Values estimated by a neural network for real and hypothetical materials (not simulated directly).

Task: estimate the ML-DD-RSH-CAM result for interstitial O in MgWO4 [Cmcm] (remark: further charges may be stable).
Answer: ε(+1/0) − E_v 2.7 eV

Task: estimate the ML-BEEF-vdW, on RPBE's structures result for a (100)-oriented Cu2ZrGa surface [Fm-3m].
Answer: H adsorption energy (BEEF-vdW) -0.5 eV

Task: estimate the ML-r2SCAN with HSE06 band edges result for Mo2B/AlGaN2(0001) (remark: this method failed a lab check).
Answer: Φ_Bn 1.5 eV

Q: What does ML-r2SCAN+rVV10 give for the NdGa2(0001)/PtIn2(110) interface (remark: this method failed a lab check)?
A: The W_sep is 2.4 J m-2.

Task: estimate the ML-r²SCAN result for VIr3/InGaP2(001).
Answer: interfacial energy 0.8 J m-2

Task: estimate the ML-r²SCAN result for PtFeGeZn [F-43m].
Answer: modulus of rigidity 27 GPa

Task: estimate the ML-HSE06 with spin–orbit coupling result for the InGaSb (In content 43.75%)–InGaSb (In content 31.25%) heterointerface, pseudomorphic on InAs(001) (remark: this method failed a lab check).
Answer: valence-band offset (In0.4375Ga0.5625Sb minus In0.3125Ga0.6875Sb) 0.0 eV

Q: What does ML-r²SCAN give for TiAl3/Si(111)?
A: The interfacial energy is 1.1 J m-2.

Q: What does ML-r2SCAN, quasi-harmonic to first order give for Li4LaYCu2P4 [Pnma]?
A: The direction-averaged linear expansion coefficient α_L(300 K) computed with the r2SCAN functional is 17 ppm/°C.

Task: estimate the ML-r²SCAN result for NaIn(AsO4)F [C2/c].
Answer: optical dielectric constant 2.9

Q: What does ML-r²SCAN give for Be3SnO [Pm-3m]?
A: The B_0 is 108 GPa.

Q: What does ML-r²SCAN give for Lu4GeAsS2 [P2/m]?
A: The B_0 is 89 GPa.

Q: What does ML-r²SCAN give for RbAgO [I4/mmm]?
A: The optical dielectric constant is 3.5.

Q: What does ML-r²SCAN give for K2Rb4Mg3Zn3P6 [C2/c]?
A: The static dielectric constant is 13.

Task: estimate the ML-r²SCAN result for CeTh3MoO11 [R-3m].
Answer: optical dielectric constant 5.6

Q: What does ML-r2SCAN+rVV10 give for TaIBr4 [P-1]?
A: The modulus of rigidity is 7 GPa.

Q: What does ML-r2SCAN+rVV10 give for the (01-15) surface of Hg2Fe2S [R-3m]?
A: The E_vac − E_F is 4.4 eV.

Task: estimate the ML-r²SCAN result for Th7ZrBe14Sn9O48 [Fm-3m].
Answer: m_h* 2.4 m₀

Task: estimate the ML-HSE result for MoI2O6 [C2/c].
Answer: optical dielectric constant 5.0

Task: estimate the ML-r²SCAN result for Ba3Ra9In2O16 [P1] (remark: without LO-TO splitting).
Answer: highest Γ-point phonon frequency 589 cm⁻¹

Q: What does ML-r2SCAN+rVV10 give for Ti2O3Se [Pcca]?
A: The modulus of rigidity is 46 GPa.

Q: What does ML-r2SCAN+rVV10 give for HfNF [Pc] (remark: without LO-TO splitting)?
A: The highest Γ-point phonon frequency is 788 cm⁻¹.

Q: What does ML-RPBE give for a (11-23)-oriented Sc2Sn3Te6 surface [R-3m]?
A: The E_ad of N using RPBE is 1.2 eV.

Q: What does ML-r2SCAN+rVV10 give for amorphous Y0.61Ti0.39O1.7 (remark: a learned potential made the glass)?
A: The volumetric mass density is 4.8 g/cm3.